ML estimates for real and hypothetical materials:

Within ML-HSE06 hybrid DFT, HgAg21Cd4Se7F17 (#2) is found to have a predicted band gap with SOC of 1.22 eV.
Within ML-HSE06 hybrid DFT, Sr6Ga10GePdO26 (C2/m) is found to have a predicted band gap with SOC of 3.16 eV.
Within ML-r2SCANh, Ag24AsO32P7 (#197) is found to have a predicted band gap with SOC of 1.38 eV.
Within ML-r2SCANh, IrTi7Pb16S31F (#99) is found to have a predicted band gap with SOC of 1.25 eV.
Within ML-HSE06 hybrid DFT, V2O5 (#82) is found to have a predicted band gap with SOC of 3.20 eV.
Within ML-r2SCAN meta-GGA, GaFe4Hf5 (#123) is found to have a predicted band gap with SOC of 0.00 eV.
Within ML-HSE06 hybrid DFT, CeKH5 (#15) is found to have a predicted band gap with SOC of 2.24 eV.
Mo3CuCaNa3O12 (#206) was studied in ML-HSE06 hybrid DFT, where its predicted band gap with SOC equals 2.45 eV.